PbSe(100) [Fm-3m] grown on Cu2GeSe3(010) [Cc]
functional: ML-r2SCAN+rVV10 with HSE06 band edges
band offset VBM(PbSe) − VBM(Cu2GeSe3): 0.0 eV